Values estimated by a neural network for known or invented materials (not first-principles results):

Pt3Ru on an a-Al2O3 substrate, with 7 interfacial O atoms per nm² by ML-r²SCAN (remark: a learned potential made the glass; this method failed a lab check) → effective work function 6.49 eV
Ba3Al on an a-Al2O3 substrate by ML-r²SCAN (remark: a learned potential made the glass; this method failed a lab check) → effective work function 3.23 eV
crystalline Zr3NbC4 on amorphous Al2O3 by ML-r²SCAN (remark: a learned potential made the glass; this method failed a lab check) → effective work function 4.09 eV
NbTl on an a-ZrO2 substrate by ML-r²SCAN (remark: a learned potential made the glass; this method failed a lab check) → effective work function 4.03 eV
AlSc on an a-HfO2 substrate by ML-r²SCAN (remark: a learned potential made the glass; this method failed a lab check) → effective work function 3.39 eV
crystalline YZrN2 on an a-ZrO2 substrate by ML-r²SCAN (remark: a learned potential made the glass; this method failed a lab check) → effective work function 3.41 eV
crystalline Zr on an a-HfSiO4 substrate, with 7 interfacial O atoms per nm² by ML-r²SCAN (remark: a learned potential made the glass; this method failed a lab check) → effective work function 3.92 eV
crystalline MoVC2 on an a-HfSiO4 substrate by ML-r²SCAN (remark: a learned potential made the glass; this method failed a lab check) → effective work function 4.69 eV